A fitted model's guesses (not calculations).

Calculations on Ca3In2N4 in C2/c with ML-r²SCAN yield a predicted gap slope with log volume of -3.15 eV.
Calculations on CaY2ZrO6 in R3 with ML-r²SCAN yield a predicted gap slope with log volume of -1.79 eV.